Values estimated by a neural network for real and hypothetical materials (not simulated directly)

1. Fe4Zr13 (space group No. 12), interstitial zirconium (Zr_i) diffusion, path: the easiest: ML-r²SCAN on a learned potential's paths E_mig 0.59 eV